Learned estimates of DFT results for known or invented materials

[ML-RPBE] O6SnTeYb [P-1], (11-1) face: adsorption energy of C by RPBE = 3.68 eV
[ML-DFT-r2SCAN] molybdenum iron silicide (MoFeSi) [Ama2], (010) face: adsorption energy of CH3 by r2SCAN = 0.03 eV
[an ML model of the study of adsorption in HSE06 (starting from r2SCAN's structures)] zirconium titanium silicide (Zr3Ti7Si6) [P-62m], (20-21) face: adsorption energy of O by HSE06 = -3.46 eV
[ML-DFT-r2SCAN] Ti5WRh4 [P4/mmm], (210) surface: adsorption energy of F by r2SCAN = -2.48 eV
[ML-RPBE] La2ScSnO [P4/mmm], (001) surface: adsorption energy of H by RPBE = -0.56 eV
[ML-DFT-r2SCAN] indium carbide (In4C) [Cmcm], (100) face: adsorption energy of H2O by r2SCAN = -0.20 eV
[ML-DFT-r2SCAN] iron iridium silicide (Fe3Ir4Si) [R-3m], (0001) face: adsorption energy of H by r2SCAN = -0.53 eV
[ML-DFT-r2SCAN] ScMnGe2 [Immm], (001) surface: adsorption energy of O by r2SCAN = -1.83 eV